Approximate values from a learned model for real and hypothetical materials

Compound	Space group	Case	Method	Remark	Result
MnV₃Ag₆H₃O₁₄	#2	at a temperature of 300 K	ML-r2SCAN	-	isotopically pure lattice thermal conductivity 0.9 W/(m K)
Hf<sub>3</sub>Mg in contact with a-HfSiO<sub>4</sub>	-	-	ML-r2SCAN	a learned potential made the glass; this method failed a lab check	effective metal work function 3.7 eV
β-Al<sub>0.75</sub>Ga<sub>1.25</sub>O<sub>3</sub>/β-Al<sub>0.5</sub>In<sub>0.25</sub>Ga<sub>1.25</sub>O<sub>3</sub> heterojunction grown on β-Al<sub>0.5</sub>In<sub>0.5</sub>GaO<sub>3</sub>(−201)	-	-	an ML model of a dielectric-dependent hybrid with spin–orbit coupling	this method failed a lab check	valence band discontinuity ΔE<sub>v</sub> (positive if higher in β-Al<sub>0.75</sub>Ga<sub>1.25</sub>O<sub>3</sub>) -0.2 eV
amorphous Si44Al43Y13 oxide	-	-	ML-r2SCAN+rVV10	a learned potential made the glass	volumetric mass density 3.0 g cm⁻³
Cu<sub>12</sub>Ga<sub>2</sub>Al<sub>6</sub>La<sub>3</sub>Sr(211) surface	P-1	-	ML-RPBE	-	E<sub>ads</sub>(H) from RPBE -0.5 eV
Ru<sub>14</sub>Ag<sub>2</sub>Te<sub>9</sub>	I4/m	-	ML-PBEsol	-	formation energy 0.0 eV/atom
Al<sub>0.75</sub>Ga<sub>0.25</sub>As<sub>0.25</sub>Sb<sub>0.75</sub>/In<sub>0.8125</sub>Ga<sub>0.1875</sub>P<sub>0.6875</sub>Sb<sub>0.3125</sub> heterojunction grown on GaSb(110)	-	-	ML-HSE06 with spin–orbit coupling	this method failed a lab check	conduction band discontinuity ΔE<sub>c</sub> (positive if higher in In<sub>0.8125</sub>Ga<sub>0.1875</sub>P<sub>0.6875</sub>Sb<sub>0.3125</sub>) -1.0 eV
amorphous Ta73Y27 oxynitride with 30% N	-	-	an ML model of a learned potential	-	volumetric mass density 6.1 g cm⁻³
KTlAgInSe4	I-4	-	ML-r2SCAN	-	high-frequency dielectric constant ε<sub>∞</sub> (r2SCAN) 7.6
BiAlO<sub>3</sub>/Na<sub>0.5</sub>Ag<sub>0.5</sub>SbO<sub>3</sub> heterojunction grown on BaSn<sub>0.25</sub>Ti<sub>0.75</sub>O<sub>3</sub>(001)	-	-	an ML model of a dielectric-dependent hybrid with spin–orbit coupling	this method failed a lab check	conduction band discontinuity ΔE<sub>c</sub> (positive if higher in Na<sub>0.5</sub>Ag<sub>0.5</sub>SbO<sub>3</sub>) -1.2 eV
HoCo6Si4Ge2	P1	-	ML-r2SCAN	4f levels left out	predicted bandgap energy 0.0 eV
Be<sub>2</sub>Si<sub>2</sub>C<sub>3</sub>(112) surface	I-4m2	-	ML-r2SCAN	-	surface energy per unit area 2.4 J/m^2
Mg(0001)/single-layer α-In<sub>2</sub>Se<sub>3</sub> (tetrahedral In down) contact	-	-	ML-r2SCAN+rVV10 with HSE06 band edges	this method failed a lab check	n-type Schottky barrier height 0.1 eV
Cu2BaGeTe4	I-42m	(001) surface	ML-r2SCAN+rVV10	-	valence band maximum below the vacuum level 4.9 eV
HfCu<sub>2</sub>Te<sub>2</sub>S	C2/m	-	ML-r2SCAN	-	modulus of rigidity (G) 25 GPa
a-W<sub>56</sub>Ti<sub>16</sub>Mo<sub>5</sub>P<sub>23</sub> (at.%)	-	-	ML-r2SCAN	a learned potential made the glass; the modulus is about 15% above a fully relaxed glass's	modulus of elasticity 208 GPa
B<sub>2</sub>S<sub>2</sub>Se	Imm2	-	ML-r2SCAN and r2SCAN+rVV10	-	static k value 8
In<sub>3</sub>Ag<sub>3</sub>Sc<sub>2</sub>	Pmmm	-	ML-r2SCAN	-	modulus of rigidity (G) 34 GPa
P63/mmc K3P(0001) on P-3m1 CaZn2As2(10-11)	-	-	ML-r2SCAN+rVV10	this method failed a lab check	interface separation energy 0.6 J/m^2
Pt<sub>4</sub>Mn<sub>12</sub>N	Imm2	-	ML-r2SCAN	-	formation energy -0.5 eV/atom
RuAgF<sub>4</sub>	P2<sub>1</sub>/c	-	ML-r2SCAN	-	electron band mass 14 mₑ
Si2ON2	Cmc21	C on N's site	an ML model of the study of a defect (r2SCAN, against HSE06's band edges)	further charges may be stable	formation energy of the defect with the Fermi level at mid-gap, under growth conditions that favour it 1.5 eV
SbI<sub>2</sub>Br<sub>2</sub>F	P-1	-	ML-r2SCAN+rVV10	-	m<sub>h</sub>* 2.2 mₑ
orthorhombic InS(101) grown on orthorhombic Bi<sub>2</sub>TeO<sub>5</sub>(100)	-	-	ML-r2SCAN+rVV10 with HSE06 band edges	-	valence band discontinuity ΔE<sub>v</sub> (positive if higher in InS) 1.4 eV
W<sub>2</sub>TlCuO<sub>8</sub>	C2/c	-	ML-HSEsol	-	predicted bandgap energy 1.5 eV
amorphous Mg52Al28Ta15Sb5 oxide	-	-	an ML model of a learned potential	-	volumetric mass density 4.3 g cm⁻³
CaF<sub>2</sub>(111) (fluorite structure) with a Cd(0001) overlayer	-	-	ML-r2SCAN+rVV10	this method failed a lab check	work of interfacial separation per unit area 0.3 J/m^2
Cu16W7O28(SeO4)	I222	-	ML-r2SCANh	-	predicted bandgap energy 1.9 eV
non-crystalline Si<sub>0.67</sub>Ba<sub>0.19</sub>B<sub>0.14</sub>O<sub>0.93</sub>N<sub>0.54</sub>	-	-	ML-r2SCAN+rVV10	a learned potential made the glass	formation energy per atom (E<sub>form</sub>) -2.3 eV/atom
RaPt2O6	P-31m	-	ML-r2SCAN	-	modulus of rigidity (G) 32 GPa
AlSi<sub>4</sub>Rh<sub>3</sub>Se<sub>4</sub>N<sub>4</sub>F<sub>8</sub>(100) surface	P-1	-	ML-r2SCAN	-	surface energy per unit area 0.2 J/m^2
non-crystalline (SiO<sub>2</sub>)<sub>0.508</sub>(ZrO<sub>2</sub>)<sub>0.434</sub>(Y<sub>2</sub>O<sub>3</sub>)<sub>0.058</sub>	-	-	ML-r2SCAN+rVV10	a learned potential made the glass	volumetric mass density 3.9 g cm⁻³